Estimates, from a fitted model

# ML-estimated direct band gap [eV]; ML-estimated band gap E_g [electron-volts]; ML-estimated atomic volume Ω [Å³/atom]; ML-estimated shear modulus [GPa]
CsSbP2S6, 2.83 2.85 26.4 9.5
ordered AlS1.5Se0.5Tl, 2.25 2.54 24.8 14.9
ZnFe2S4 (Fd-3m), 0.90 0.71 17.82 32.7
NaGeAs (P63mc), 1.10 0.86 23.6 23.0
ordered SnSe0.5S0.5 (Pnma), 1.12 0.96 25.4 20.9
Sn0.98Ge0.05Te (Fm-3m), 0.09 0.21 31.5 21.9
Mo0.95La0.05S2, 1.60 1.71 18.10 38.5
Al0.1Ga1.9O3, 5.23 5.06 10.43 82
Mn2Ru2O7, 0.66 0.54 10.32 80
BaAsS3, 2.97 2.76 26.8 14.7
K2Mn3F8, 6.10 6.90 14.81 27.1
CaGa2Te4, 1.05 1.01 31.0 15.1
Cs3Sb1.84Bi0.16Br9, 2.48 2.48 38.1 7.2
Gd4LuFe3O12, 2.49 2.23 12.20 77
Ga2NiSe4, 1.17 1.17 22.4 20.7
Bi2P3H18C3I9, 2.14 1.32 20.3 6.0